Estimates for ideal, clean interfaces

film of I4/mmm HfH<sub>2</sub>(101) on P6<sub>3</sub>/mmc Cr<sub>2</sub>AlC(0001) by ML-estimated r2SCAN+rVV10 → work of separation 3.6 J/m²
film of P6/mmm ZrB<sub>2</sub>(0001) on P-6m2 MoP(10-11) by ML-estimated r2SCAN+rVV10 → work of separation 4.58 J/m²
film of P4/mbm RbAlF<sub>4</sub>(001) on P2<sub>1</sub>/c TaON(100) by ML-estimated r2SCAN+rVV10 → work of separation 0.25 J/m²
film of Cmcm V<sub>2</sub>B<sub>3</sub>(111) on Fm-3m InTe(111) by ML-estimated r2SCAN+rVV10 → work of separation 1.56 J/m²
I-42d ZnGeP2(101) on Pm-3m ScF3(110) by ML-estimated r2SCAN+rVV10 → work of separation 0.53 J/m²
film of I4<sub>1</sub>/amd LuVO<sub>4</sub>(100) on P-62m CaAgP(10-10) by ML-estimated r2SCAN+rVV10 → work of separation 0.87 J/m²
film of I4/mcm Ir<sub>3</sub>Si(001) on P4/nmm BaHI(001) by ML-estimated r2SCAN+rVV10 (remark: this method failed a lab check: work of separation) → work of separation 0.83 J/m²
film of Pnma Sr<sub>3</sub>SiO(100) on P2<sub>1</sub>/m TiS<sub>3</sub>(001) by ML-estimated r2SCAN+rVV10 → work of separation 1.37 J/m²
film of I4/mcm TiSb<sub>2</sub>(112) on P4/nmm ZrS(001) by ML-estimated r2SCAN+rVV10 → work of separation 0.59 J/m²
tetragonal zirconia-type ZrO<sub>2</sub>(001) covered by Be(0001) by ML-estimated r2SCAN+rVV10 (remark: this method failed a lab check: a work of adhesion's change between two substrates) → work of separation 1.02 J/m²
film of Pmmn Cu<sub>3</sub>Sn(001) on I-42d MgGeAs<sub>2</sub>(001) by ML-estimated r2SCAN+rVV10 (remark: this method failed a lab check: work of separation) → work of separation 1.51 J/m²
Mo<sub>2</sub>N(101) covered by Mg(0001) by ML-estimated r2SCAN+rVV10 (remark: this method has passed no lab check, and failed one on pairs that react) → work of separation 2.52 J/m²
film of Fm-3m Ir(111) on P6/mmm SrPd<sub>5</sub>(11-21) by ML-estimated r2SCAN+rVV10 → work of separation 3.56 J/m²
I41/amd YSi2(001) on Im-3m W(110) by ML-estimated r2SCAN+rVV10 → work of separation 4.01 J/m²
film of P-42<sub>1</sub>c Pd<sub>4</sub>S(110) on I-42m Cu<sub>2</sub>WS<sub>4</sub>(001) by ML-estimated r2SCAN+rVV10 (remark: this method failed a lab check: work of separation) → work of separation 1.41 J/m²
film of C2/c VS<sub>4</sub>(010) on Fm-3m LuN(100) by ML-estimated r2SCAN+rVV10 → work of separation 0.6 J/m²